MgP2 [P43212], O on P's site
functional: ML-HSE06
remark: further charges may be stable
(0/1-) charge transition level above the VBM: 1.35 eV

Ca5Sn2As6 [Pbam], Li substituting for Ca
functional: ML-HSE06
remark: further charges may be stable
(0/1-) charge transition level above the VBM: 0.01 eV

corundum-type Mg4Nb2O9, P substituting for O
functional: ML-HSE06
remark: further charges may be stable
(0/1-) charge transition level above the VBM: 3.30 eV

YN [P-6m2], Y monovacancy
functional: ML-r2SCAN+rVV10 with HSE06 band edges
remark: further charges may be stable
(0/1-) charge transition level above the VBM: 0.53 eV

SrWO4 [I4_1/a], vanadium substituting for W
functional: ML-DD-RSH-CAM
remark: further charges may be stable
(0/1-) charge transition level above the VBM: 3.06 eV

MgZn3S4 [P-43m], Li substituting for Mg
functional: ML-r2SCAN with HSE06 band edges
remark: further charges may be stable
(0/1-) charge transition level above the VBM: 0.57 eV

InAl2Sb3 [Cc], In vacancy
functional: ML-r2SCAN+rVV10 with HSE06 band edges
remark: further charges may be stable
(0/1-) charge transition level above the VBM: 0.19 eV

FeGeSbO6 [P-31c], N on O's site
functional: ML-DD-RSH-CAM
remark: further charges may be stable
(0/1-) charge transition level above the VBM: 3.24 eV